Machine-learning estimates, not calculations

monoclinic hafnium oxide (space group No. 14), Fe-W pair (Fe(i)–W(Hf)) by ML-predicted DFT-HSE06 (remark: shallow levels aren't counted) -> transition level above valence band (+5/+4) 1.28 eV
4H-SiC (space group P63mc), Ag on Si's site next to Ge on Si's site by surrogate DFT-HSE06 -> binding energy (positive if they attract) (Ag_Si(-2) + Ge_Si(0) → Ag_Si–Ge_Si(-2)) -0.07 eV